{"formula": "MoIr8", "sg": "#139", "xc": "ML-DFT (r2SCAN)", "N(EF) including spin-orbit coupling [per eV per atom]": 0.76}
{"formula": "tantalum nitride (10-10) [P-62m]/SrAgP(10-10) [P63/mmc] interface", "xc": "ML-r²SCAN+rVV10", "closest atomic contact across the interface [Å]": 2.22}